Estimates for ideal, clean interfaces

- Fm-3m KBr (110) with a P6₃/mmc Os (10-10) overlayer: surrogate r²SCAN+rVV10 (remark: this method failed a lab check: work of separation) work of separation 0.6 J m-2
- Pbam Ca₂SnO₄ (010) with a P-42₁c Pd₄S (100) overlayer: surrogate r²SCAN+rVV10 (remark: this method failed a lab check: work of separation) work of separation 2 J m-2
- Ccce AuSn₄ (010) with a P4/mmm TaRu (101) overlayer: surrogate r²SCAN+rVV10 work of separation 2.6 J m-2
- P-6m2 MoP(10-10) on F-43m TbNiSb(100): surrogate r²SCAN+rVV10 (remark: this method failed a lab check: work of separation) work of separation 2.5 J m-2
- Pm-3m SrTiO₃ (110) with a P-6m2 MoC (10-10) overlayer: surrogate r²SCAN+rVV10 (remark: this method failed a lab check: work of separation) work of separation 1.3 J m-2
- Fdd2 Au2O3(010) on R-3 CaPtF6(01-12): surrogate r²SCAN+rVV10 work of separation 0.9 J m-2
- Fm-3m Ni(111) on Fd-3m MgCu2(100): surrogate r²SCAN+rVV10 work of separation 3.1 J m-2
- P-3m1 ZrTe₂ (0001) with a Pmn2₁ WTe₂ (001) overlayer: surrogate r²SCAN+rVV10 work of separation 0.3 J m-2
- P6/mmm HfB2(0001) on Fm-3m ZrB12(111): surrogate r²SCAN+rVV10 work of separation 8.9 J m-2
- R-3 Mo3Te4(10-11) on Pm-3n V3Sn(100): surrogate r²SCAN+rVV10 work of separation 2.2 J m-2
- P6₃/mmc SrCuAs (10-10) with a Fm-3m AcH₂ (110) overlayer: surrogate r²SCAN+rVV10 (remark: this method failed a lab check: work of separation) work of separation 1.3 J m-2
- P6₃/mmc Hf (0001) with a Pm-3m ZrRh₃ (111) overlayer: surrogate r²SCAN+rVV10 work of separation 5.2 J m-2
- Pnma CsPbBr3(010) on P63/mmc LaSeF(10-10): surrogate r²SCAN+rVV10 work of separation 0.5 J m-2
- Immm V₃B₄ (001) with a P4/mcc TaTe₄ (100) overlayer: surrogate r²SCAN+rVV10 work of separation 2.2 J m-2
- Pm-3m ZrIr3(100) on I4/m Hf5Te4(110): surrogate r²SCAN+rVV10 work of separation 2.8 J m-2
- C2/m AlWO₄ (20-1) with a Fm-3m PbF₂ (110) overlayer: surrogate r²SCAN+rVV10 work of separation 0.4 J m-2